Surrogate-model predictions for materials that may not exist.

According to ML-r2SCAN+rVV10, a Ni(001)/LiYF4(101) stack (remark: this method failed a lab check) has an interfacial cleavage energy of 0.63 J/m².
At the ML-r²SCAN level, the (0001) GaMg3 surface (space group R3) shows a surface energy σ of 0.62 J/m².
At the ML-r²SCAN level, a EuSi2/BeTe(001) stack shows an interfacial energy σ of -0.35 J/m².
According to ML-r2SCAN+rVV10, tetragonal CuBSe2(110)/tetragonal TiAl(110), fit 2 (remark: this method failed a lab check) has a work of separation (WoS) of 1.72 J/m².
At the ML-r2SCAN with hybrid band edges level, the amorphous Nd0.8Mg0.2O1.4/GaN interface (remark: a learned potential made the glass; this method failed a lab check; 4f levels left out) shows a ΔE_c (Nd0.8Mg0.2O1.4 relative to GaN) of 1.38 eV.
According to an ML model of the study of adsorption in HSE06+D4 (starting from r2SCAN's structures), the (021) GeC8 surface (space group Cmmm) has a HSE06+D4 adsorption energy of oxygen of 0.67 eV.
According to an ML model of the study of a defect (r2SCAN, against HSE06's band edges), the hydrogen interstitial (H_i) in In4Ge3O12 (space group P-1) (remark: further charges may be stable) has a defect formation enthalpy at mid-gap E_F under the growth conditions most favourable to the defect of -0.62 eV.
At the ML-r2SCAN+rVV10 level, Cmc21 Zn2PN3(100) on P6/mmm ScB2(0001), fit 4 (remark: this method failed a lab check) shows a work of separation (WoS) of 2.84 J/m².
According to ML-r2SCAN with HSE06 band edges, an OsO2/Si(111) stack, with interfacial As (remark: this method failed a lab check) has an E_c − E_F at the interface of 0.30 eV.
At the ML-r²SCAN level, Zr2Ni2Ga (space group Immm) shows an enthalpy of formation of -0.54 eV/atom.
At the ML-r²SCAN level, the (130) HfTa2C3 surface (space group Immm) shows an electron work function of 3.33 eV.
At the ML-r²SCAN level, Re5Cr11 (space group I422) shows a predicted E_g of 0.00 eV.
At the ML-r2SCAN with HSE06's shift level, non-crystalline Si–La–O–N (32.9 at.% Si, 11 at.% La, 3.9 at.% O and 52.2 at.% N) (remark: a learned potential made the glass; this method failed a lab check) shows a predicted optical band gap (Tauc) of 3.93 eV.
According to ML-r2SCAN+U, K3Ti3CoO7 (space group P213) (remark: without LO-TO splitting) has a highest phonon wavenumber at q = 0 (without LO–TO splitting) of 801 1/cm.
According to ML-r2SCAN+rVV10, RaInAlSe4 (space group P4/nbm) has a G-modulus of 16.4 GPa.
According to ML-r2SCAN+rVV10, amorphous Ge16In8Te76 (remark: a learned potential made the glass) has a formation energy per atom of 0.00 eV/atom.